Compound & Space group & Functional & Ratio of bulk to shear moduli (K/G) \\
\hline
Ag3GaInTiN2 & #123 & ML-DFT-r2SCAN & 2.9 \\
Zn2LaGe3 & #123 & ML-DFT-r2SCAN & 2.5 \\
Ca2Ir4CuCo3 & P-4m2 & ML-DFT-r2SCAN & 2.8 \\
ReCo8Y4TbSi6 & #229 & ML-DFT-r2SCAN & 1.5 \\
CoCr2Mn4Zr6Hf2As10 & #99 & ML-DFT-r2SCAN & 1.7 \\
W5CuSc6 & #71 & ML-DFT-r2SCAN & 2.6 \\
Al2CaBa2Si2 & #71 & ML-DFT-r2SCAN & 1.5 \\
Pt2V5Ta & #5 & ML-DFT-r2SCAN & 2.0 \\
Sn3Sc5 & #193 & ML-DFT-r2SCAN & 1.4 \\
Ga2Pt2Sc & #11 & ML-DFT-r2SCAN & 2.8 \\
Sr4La3YSi6Ge2Au8 & #8 & ML-DFT-r2SCAN & 2.0 \\
AuAgRhSc & #47 & ML-DFT-r2SCAN & 2.4 \\